| formula | space group | method | average linear CTE at room temperature (r2SCAN) [×10⁻⁶ K⁻¹] |
|---|---|---|---|
| La5Ce3Bi2O10 | P-1 | ML-r²SCAN+rVV10, quasi-harmonic to first order | 8.4 |
| ZrPtO4 | Pmmm | ML-r²SCAN, quasi-harmonic to first order | 3.0 |
| NaZn4Si3P7 | I4mm | ML-r²SCAN, quasi-harmonic to first order | 9.4 |
| UCoNi | Imma | ML-r²SCAN, quasi-harmonic to first order | 13.2 |